{"compound": "B0.64Sr0.36O0.976N0.229 glass", "method": "ML-r²SCAN+rVV10", "remark": "a learned potential made the glass", "formation energy [eV/atom]": -2.52}
{"compound": "69.1Al2O3-12.7K2O-18.2MgO glass (mol%)", "method": "ML-r²SCAN+rVV10", "remark": "a learned potential made the glass", "formation energy [eV/atom]": -3.09}
{"compound": "amorphous Zr77Ge11Pb7Cr5 oxide", "method": "ML-r²SCAN+rVV10", "remark": "a learned potential made the glass", "formation energy [eV/atom]": -3.27}
{"compound": "amorphous Ba66Co34 oxide", "method": "ML-r²SCAN+rVV10", "remark": "a learned potential made the glass", "formation energy [eV/atom]": -2.49}
{"compound": "amorphous Si85Sr15 oxynitride with 20% N", "method": "ML-r²SCAN+rVV10", "remark": "a learned potential made the glass", "formation energy [eV/atom]": -2.60}
{"compound": "C39H61 glass (ρ = 1.743 g/cm³)", "method": "ML-r²SCAN+rVV10", "remark": "a learned potential made the glass", "formation energy [eV/atom]": -0.08}
{"compound": "non-crystalline Fe85B11Si4", "method": "ML-r²SCAN", "remark": "a learned potential made the glass", "formation energy [eV/atom]": 0.05}
{"compound": "amorphous Li69Ba31 oxynitride with 51% N", "method": "ML-r²SCAN+rVV10", "remark": "a learned potential made the glass", "formation energy [eV/atom]": -1.40}